Rough figures, taken from calculations and perturbed at random

## bixbyite In2O3 in Ia-3, F on O's site next to a vacancy of O
approximate HSE06 results
pairing energy for F_O (q = +1) + V_O (q = +1) + e⁻ ⇌ (F_O–V_O) (q = +1) (isolated defects minus complex): -0.02 eV

## AlN, N–N complex (N_i–N_i)
approximate HSE06 results
remark: the host may rearrange around N_i–N_i(-4); N_i–N_i(-4) may not be converged
pairing energy for N_i (q = -3) + N_i (q = -1) ⇌ (N_i–N_i) (q = -4) (isolated defects minus complex): -0.21 eV

## InGaZnO4 in P2/m, vacancy–Si complex (V_O–Si_Ga), compositionally ordered alloy
approximate HSE06 results
transition level ε(+1/+3) measured down from the CBM: 0.7 eV

## wurtzite GaN in P63mc, Li on Ga's site next to interstitial Be
approximate HSE06 results
remark: Li_Ga–Be_i(0) can rearrange into a lower defect; Li_Ga–Be_i(0) is lower with its parts further apart; Li_Ga–Be_i can rearrange into a lower defect
pairing energy for neutral pair from neutral constituents (isolated defects minus complex): 8.8 eV

## ZnSe, interstitial H diffusion, singly positive
approximate r2SCAN results
E_mig for 3D diffusion: 0.68 eV

## α-quartz SiO2, Mg–F complex (Mg_Si–F_O)
approximate HSE06 results
remark: the host may rearrange around F_O–Mg_Si(+2); the host may rearrange around F_O–Mg_Si(+1)
transition level ε(+1/+2) measured from the VBM: 0.46 eV

## β-Ga2O3, S–Ge complex (S_O–Ge_Ga)
approximate HSE06 results
transition level ε(+1/+3) measured from the VBM: 1.03 eV

## ordered Hf0.5Zr0.5O2 in Pc, Mg–F complex (Mg_Hf–F_O), compositionally ordered alloy
approximate HSE06 results
pairing energy for Fermi level in the middle of the gap (isolated defects minus complex): 1.12 eV

## TiN in Fm-3m, As migration by the vacancy mechanism, rock-salt, on N's site, paired with a vacancy of N
approximate r2SCAN results
E_mig for 3D diffusion: 3.52 eV

## Si, Si interstitial (Si_i)
approximate HSE06 results
transition level ε(0/+2) measured from the VBM: 0.69 eV

## baddeleyite-type HfO2, S–Nb complex (S_O–Nb_Hf)
approximate HSE06 results
remark: a level of Nb_Hf–S_O may be missing
transition level ε(+3/+5) measured from the VBM: 1.28 eV

## alpha-Al2O3 in R-3c, La on Al's site next to Si on Al's site
approximate HSE06 results
transition level ε(-1/+1) measured from the VBM: 7.17 eV